# Predictions of a model fitted to DFT for real and hypothetical materials (not first-principles results)

ML-DFT (r2SCAN) gives Ta2AlC6 [P6/mmm, hexagonal] an imaginary dielectric function ε2 (interband only) at 3 eV of 7.7. ML-DFT (r2SCAN) predicts that Cr3GaGe [Pmmn] has an imaginary dielectric function ε2 (interband only) at 3 eV of 18. ML-DFT (r2SCAN) gives Y6NbCo2 [C2/m, monoclinic] an imaginary dielectric function ε2 (interband only) at 3 eV of 13. ML-r²SCAN+rVV10 predicts that Zn2Pt4BiSb3 [P-4m2, tetragonal] has an imaginary dielectric function ε2 (interband only) at 3 eV of 13. ML-DFT (r2SCAN) gives MgRhCuAu [F-43m, cubic] an imaginary dielectric function ε2 (interband only) at 3 eV of 10. ML-DFT (r2SCAN) predicts that ordered RhIn0.75Al0.25 [P4/mmm, tetragonal] has an imaginary dielectric function ε2 (interband only) at 3 eV of 10. ML-DFT (r2SCAN) predicts that Cu14GeFe [P4/mmm] has an imaginary dielectric function ε2 (interband only) at 3 eV of 8. ML-DFT (r2SCAN) gives CaMg2In2 [I4/mmm, tetragonal] an imaginary dielectric function ε2 (interband only) at 3 eV of 11. ML-r²SCAN+rVV10 gives InIr2Cu3 [P-3m1, trigonal] an imaginary dielectric function ε2 (interband only) at 3 eV of 11. ML-DFT (r2SCAN) gives Ta4SSiC2 [P-6m2, hexagonal] an imaginary dielectric function ε2 (interband only) at 3 eV of 13. ML-DFT (r2SCAN) predicts that PdCu2In4 [I4/mmm, tetragonal] has an imaginary dielectric function ε2 (interband only) at 3 eV of 9. ML-r²SCAN+rVV10 gives Ba9In4Sb8Pd6 [Pmn21, orthorhombic] an imaginary dielectric function ε2 (interband only) at 3 eV of 11.